Machine-learning estimates, not calculations

* film of MgAu(111) (Pm-3m) on CoB(001) (Pnma): ML-r2SCAN+rVV10 interface separation energy 2.67 J m⁻²